Right, the ML-estimated Young's modulus of BCrH<sub>9</sub>Cl<sub>3</sub> is 16.3 GPa.